Approximate values from a learned model for possibly hypothetical materials (not calculations):

CaCo3Ge2 (space group No. 194) was studied in ML-r²SCAN, where its plasma energy equals 3.86 eV.
Within ML-r²SCAN, Hf2AlO (space group No. 194) is found to have a plasma energy of 4.42 eV.
Within ML-r²SCAN, Li3LuSb2 (space group No. 164) is found to have a plasma energy of 0.83 eV.
CoMn14As (space group No. 38) was studied in ML-r²SCAN, where its plasma energy equals 2.29 eV.